Approximate values: calculated results with some random noise added.

Property: association energy (positive = bound) for neutral pair from neutral constituents; system: Nb on Ti's site next to a vacancy of O in tetragonal SrTiO3 (I4/mcm) (remark: sensitive to the host's soft mode; the perfect host can distort, which the reference lacks); approximate DFT-HSE06 value: -1.06 eV.
Within the approximate DFT-HSE06 approximation, the association energy (positive = bound) for F_O^+1 + V_O^-1 -> (F_O–V_O)^0 for the F_O–V_O center in ferroelectric orthorhombic hafnium(IV) oxide takes the value 0.60 eV.
For the In0.4375Ga0.5625As0.4375Sb0.5625/InAs heterojunction on a (110) InAs substrate, we find the approximate HSE06+SOC ΔEv (In0.4375Ga0.5625As0.4375Sb0.5625 relative to InAs) to be about 0.4 eV.
Method: approximate DFT-r2SCAN; property: maximum E_saddle among steps that move the dopant; structure: V_O-mediated Cl_O diffusion in α-quartz germanium(IV) oxide (+3 charge state) (remark: The guest and the vacancy have formal charges of one sign, so they may repel, and be kept together only by the definition); value: 1.5 eV.
Here the ΔEc (In0.5Al0.4375Ga0.0625As relative to InAs0.0625P0.9375) for the InAsP (P content 93.75%)/In0.5Al0.4375Ga0.0625As heterojunction on a (001) InP substrate is given by approximate HSE06+SOC as about 0.2 eV.
Approximate r²SCAN+rVV10 with HSE06 band edges predicts the ΔEv (Bi2Te2S relative to PbO) for a vertical PbO/Bi2Te2S heterostructure of monolayers (remark: this method failed a lab check: barrier for holes) to be about -0.36 eV.
With exchange and correlation described by approximate DFT-r2SCAN, the charge-state transition level (0/-1) referenced to the VBM for Sc on Hf's site in HfZrO4 (Pc, an ordered alloy) is 0.5 eV.
In approximate r²SCAN+rVV10 with HSE06 band edges, the ΔEv (WSi2N4 relative to CdBr2) associated with a vertical CdBr2/WSi2N4 heterostructure of monolayers (remark: this method failed a lab check: barrier for holes) is 2.26 eV.
The table lists the approximate DFT-r2SCAN lowest energy found relative to the nearest-neighbour configuration for defects 3.91 Å apart in charge state +1 for the Hf_Si–O_N center in β-trisilicon tetranitride as about 0.5 eV.
Next is the Mg_C–C_i center in carbon (C) (Fd-3m, no. 227), where approximate DFT-r2SCAN puts the association energy (positive = bound) for Mg_C^-1 + C_i^0 -> (Mg_C–C_i)^-1 at about 3.97 eV.
The mean segregation energy ΔE_seg per point defect obtained with approximate r²SCAN (Ansatz, on a learned potential's structure, mesh ang: 32) for a (10-11) grain boundary in Ru with C in hole 3 is about -0.22 eV.
Next is the C_O–Mg_Hf center in o-hafnium(IV) oxide (Pca21, no. 29), where approximate DFT-r2SCAN puts the metastable charge-state transition level (0/-1) referenced to the VBM at 2.90 eV.
Turning to Ag migration by the vacancy mechanism in Cu (Fm-3m, fcc, on Cu's site, paired with a vacancy of Cu), the approximate DFT-r2SCAN binding energy of the solute-vacancy pair (positive when bound) amounts to 0.17 eV.
The approximate DFT-HSE06 data give the charge-state transition level (+2/0) referenced to the VBM for the O_N–Sn_Ga center in α-gallium mononitride as about 2.0 eV.
